The numbers that follow are not calculations or measurements: all are machine-learned estimates of what the specified method would give. Some random noise has been added.

Checked the ML-estimated hybrid DFT (HSE06) binding energy (positive if they attract) (between neutral defects) for the Feᵢ-Si_O associate in α-tin monoxide and got 1.7 eV.
With ML-estimated hybrid DFT (HSE06), the E_bind (positive if bound) for neutral pair from neutral constituents for a defect pair of a Ce-site vacancy and C at the O position in fluorite ceria is 3.2 eV.
If ML-estimated hybrid DFT (HSE06) is used for the complex formed by an O vacancy and Ag substituting for Hf in monoclinic HfO2 (No. 14), the resulting binding energy E_b (neutral defects, positive = bound) is 6.52 eV.
In this work, the binding energy (positive if they attract) (between neutral defects) for Bi on O's site next to C on Ga's site in β-Ga2O3 (C2/m) at the ML-estimated hybrid DFT (HSE06) level is 2.0 eV.
In this work, the E_b for neutral pair from neutral constituents (> 0 is attractive) for a vacancy of O next to As on Al's site in theta-Al2O3 (C2/m) at the ML-estimated hybrid DFT (HSE06) level is 3.6 eV.
Our ML-estimated hybrid DFT (HSE06) estimate of the binding energy (positive if they attract) (between neutral defects) for the complex formed by Bi replacing O and C replacing Y in cubic yttrium oxide is about 5.82 eV.
The ML-estimated hybrid DFT (HSE06) data give the binding energy (positive if they attract) (between neutral defects) for Na on Ga's site next to interstitial B in zinc-blende GaSb (F-43m) as 3.33 eV.
The binding energy Eb (neutral defects, energy released on pairing) that ML-estimated hybrid DFT (HSE06) assigns to palladium in an interstitial position neighboring palladium in an interstitial position (Pd_i–Pd_i) in wurtzite zinc oxide is 1.93 eV.
The table lists the ML-estimated hybrid DFT (HSE06) binding energy (neutral defects, positive means attraction) for Li_Si-W_Si in 3C-silicon carbide (#216) as 1.51 eV.
Method: ML-estimated hybrid DFT (HSE06); property: pair binding energy (positive if bound) for neutral pair from neutral constituents; structure: Nb_Si–V_Si in 4H-SiC (P6₃mc); value: about 2.39 eV.
With the ML-estimated hybrid DFT (HSE06) functional, the binding energy of the complex (neutral defects, positive means attraction) for H at an interstitial site neighboring Cu at an interstitial site (H$_\text{i}$–Cu$_\text{i}$) in zinc-blende aluminum arsenide works out to about 1.45 eV.
Question: For one C atom in place of a host S atom next to N at a site normally held by S in WS$_{2}$ monolayer, what is the binding energy (cost of moving the two defects far apart, all species neutral) in ML-estimated hybrid DFT (HSE06)? Answer: 1.0 eV.
Applied to the Be-Ta pair (Be_Al–Ta_i) in rhombohedral LaAlO3, ML-estimated hybrid DFT (HSE06) gives the association energy (neutral pair from neutral constituents, energy cost of separating the pair) as about 6.0 eV.
We report the ML-estimated hybrid DFT (HSE06) association energy (> 0 is attractive) for neutral defects for a complex of Sr replacing In and a Na interstitial defect in IGZO (InGaZnO4) (P2/m, monoclinic, ordered alloy phase) as 3.04 eV.
Note that the ML-estimated hybrid DFT (HSE06) pairing energy for neutral pair from neutral constituents (positive if bound) for Re on Ti's site next to interstitial W in anatase TiO2 (I41/amd) is about 2.8 eV.
